| formula | space group | method | root-mean-square Fermi velocity [×10⁵ m/s] |
|---|---|---|---|
| AuErIrPt | P4mm | ML-r²SCAN | 4.65 |
| BaIn2Ge | Cmcm | ML-r²SCAN | 6.10 |
| MoNb3Ni2Ti | P4mm | ML-r²SCAN | 3.56 |
| InSe2 | Cmcm | ML-r²SCAN | 6.63 |
| Ga5Nb2Ru12Sn5 | Cm | ML-r²SCAN | 4.03 |
| Ba4LaSm8Ti3Al8 | Immm | ML-r²SCAN | 1.78 |
| Ag3Al2Ca4 | P-1 | ML-r²SCAN | 4.19 |
| GeSiTe3 | R3m | ML-r²SCAN | 5.00 |
| CuGe8Nb14 | P4/mmm | ML-r²SCAN | 2.87 |
| AuMoRhSn | Ama2 | ML-r²SCAN | 3.51 |
| Ca2Ir3PtSn4 | P-4m2 | ML-r²SCAN | 4.44 |
| Ag5Se6Sn | C2/m | ML-r²SCAN | 4.23 |
| Al6Au4Pd | P-6m2 | ML-r²SCAN | 9.1 |
| BeCTi2 | P63/mmc | ML-r²SCAN | 3.54 |
| BiFeO7Sr2 | Imma | ML-r²SCAN+U | 2.06 |
| MgTiZr | P4/nmm | ML-r²SCAN | 3.07 |
| B2S2Sc3Ti | P3m1 | ML-r²SCAN | 2.78 |
| Al2Ca5 | R-3m | ML-r²SCAN | 2.53 |
| Y3Mg3Al29GaRu2Pt | P-6 | ML-r²SCAN | 4.55 |
| Hf3Ni8Zn | R3m | ML-r²SCAN | 2.29 |
| La2Pd5Zn5 | Pmmm | ML-r²SCAN | 5.44 |
| Co3CuGe4Th2 | P-4m2 | ML-r²SCAN | 3.73 |
| MnIrAgAl | I-4m2 | ML-r²SCAN | 6.24 |
| HfCu4Ge | F-43m | ML-r²SCAN | 3.67 |